Output of a DFT surrogate for materials that may not exist.

## BiAl₂As [I4̄2d, No. 122], Asᵢ defect, in the growth environment that most promotes this defect
ML-r²SCAN+rVV10 with HSE06 band edges results
remark: further charges may be stable
energy of defect formation with the Fermi level at the gap centre: 3.40 eV

## Bi₂CaO₄ [C2/c, No. 15], N_O defect, in the growth environment that most promotes this defect
ML-r²SCAN with HSE06 band edges results
remark: further charges may be stable
energy of defect formation with the Fermi level at the gap centre: 3.30 eV

## SnBaTe₂S₇ [Ama2, No. 40], H_S defect, in the growth environment that most promotes this defect
ML-r²SCAN with HSE06 band edges results
remark: further charges may be stable
energy of defect formation with the Fermi level at the gap centre: 1.01 eV

## calcium silicon nitride (CaSiN₂) [P2₁/c, No. 14], Si_N defect, in the growth environment that most promotes this defect
ML-r²SCAN with HSE06 band edges results
remark: further charges may be stable
energy of defect formation with the Fermi level at the gap centre: 4.05 eV

## Mg2Cd3TeS4 [I-4m2], P on Te's site
an ML model of the study of a defect (r²SCAN+rVV10, against HSE06's band edges) results
remark: further charges may be stable
defect formation energy for a midgap Fermi level, minimized over the allowed atomic chemical potentials: 0.42 eV

## KMgF3 [Pm-3m], Fe on Mg's site, in the growth that favours it most
ML-r²SCAN with HSE06 band edges results
remark: further charges may be stable
energy of defect formation with the Fermi level at the gap centre: 0.13 eV

## tin monotelluride (SnTe) [Pnma, No. 62], Sb_Sn defect, in the growth environment that most promotes this defect
ML-r²SCAN+rVV10 with HSE06 band edges results
remark: further charges may be stable
energy of defect formation with the Fermi level at the gap centre: 0.31 eV

## SnBe₂SiAs₄ [I4̄, No. 82], Ga_As defect
an ML model of the study of a defect (r²SCAN, against HSE06's band edges) results
remark: further charges may be stable
defect formation energy for a midgap Fermi level, minimized over the allowed atomic chemical potentials: 2.02 eV

## W₂NdRbO₈ [Pbcn, No. 60], Zr_Nd defect, in the growth environment that most promotes this defect
ML-r²SCAN with HSE06 band edges results
remark: further charges may be stable
energy of defect formation with the Fermi level at the gap centre: -0.29 eV

## YBa₂RbSe₄ [Cmmm, No. 65], V_Se defect
an ML model of the study of a defect (r²SCAN+rVV10, against HSE06's band edges) results
remark: further charges may be stable
defect formation energy for a midgap Fermi level, minimized over the allowed atomic chemical potentials: -0.55 eV

## zinc-blende magnesium monosulfide, Rh_Mg defect, in the growth environment that most promotes this defect
ML-r²SCAN with HSE06 band edges results
remark: further charges may be stable
energy of defect formation with the Fermi level at the gap centre: 1.80 eV

## hafnium(IV) sulfide (HfS₂) [P3̄m1, No. 164], Br_S defect, in the growth environment that most promotes this defect
ML-r²SCAN+rVV10 with HSE06 band edges results
remark: further charges may be stable
energy of defect formation with the Fermi level at the gap centre: -0.37 eV

## Sn₃Cu₆Ca₂Ba₇S₁₈ [P1, No. 1], V_S defect, in the growth environment that most promotes this defect
ML-r²SCAN with HSE06 band edges results
remark: further charges may be stable
energy of defect formation with the Fermi level at the gap centre: 1.05 eV

## double perovskite NbTmBa₂O₆, Pr_Tm defect, in the growth environment that most promotes this defect
ML-r²SCAN with HSE06 band edges results
remark: further charges may be stable
energy of defect formation with the Fermi level at the gap centre: 0.51 eV

## GeSi₃O₈ [P3₂21, No. 154], Hᵢ defect
an ML model of the study of a defect (r²SCAN, against HSE06's band edges) results
remark: further charges may be stable
defect formation energy for a midgap Fermi level, minimized over the allowed atomic chemical potentials: 1.28 eV

## barium hexatitanate (BaTi₆O₁₃) [P1̄, No. 2], Cl_O defect
an ML model of the study of a defect (r²SCAN, against HSE06's band edges) results
remark: further charges may be stable
defect formation energy for a midgap Fermi level, minimized over the allowed atomic chemical potentials: 0.49 eV